# A fitted model's guesses

ML-DFT-r2SCAN predicts that the Sr-Cu-Al compound SrCu4Al2 (I4/mcm) has an intraband plasma frequency of 5.07 eV.
ML-DFT-r2SCAN gives TiV7Sb3Pb4 (C2) an intraband plasma frequency of 1.43 eV.
ML-DFT-r2SCAN gives LaTmAl2In3Fe (P2/m) an intraband plasma frequency of 2.66 eV.
ML-r2SCAN+rVV10 gives the Ba-Pd-Y compound Ba2PdY (R3m) an intraband plasma frequency of 2.12 eV.
ML-r2SCAN, from the Fermi surface predicts that thulium nickel germanide (Tm2NiGe6) (Cmmm) has an average plasma frequency of 4.64 eV.
ML-DFT-r2SCAN predicts that Ru4Pd15Cu (P4/mmm) has an intraband plasma frequency of 3.97 eV.
ML-DFT-r2SCAN predicts that the Sr-Rh compound Sr3Rh (Cmcm) has an intraband plasma frequency of 2.55 eV.
ML-DFT-r2SCAN predicts that Fe6BMo4PdRh5 (Immm) has an intraband plasma frequency of 2.95 eV.
ML-DFT-r2SCAN predicts that the Sm-Fe-Al compound SmFeAl4 (Pmma) has an intraband plasma frequency of 2.17 eV.
ML-DFT-r2SCAN predicts that Zr2ZnAl3 (Cmmm) has an intraband plasma frequency of 4.55 eV.
ML-DFT-r2SCAN gives the Ba-Sr-Ca compound Ba3Sr4Ca4 (C2/m) an intraband plasma frequency of 1.53 eV.
ML-DFT-r2SCAN predicts that the V-Mn-Ni compound V2MnNi6 (C2/m) has an intraband plasma frequency of 2.48 eV.
ML-r2SCAN+rVV10 predicts that La3Si2N2 (P21/m) has an intraband plasma frequency of 2.17 eV.
ML-DFT-r2SCAN predicts that scandium nickel telluride (Sc6NiTe2) (P-62m) has an intraband plasma frequency of 2.21 eV.
ML-r2SCAN, from the Fermi surface gives the Ta-Cu-Ir compound TaCu3Ir4 (I4/mmm) an average plasma frequency of 4.67 eV.
ML-DFT-r2SCAN gives ordered Hf0.8Ti0.2N (I4/m) an intraband plasma frequency of 7.22 eV.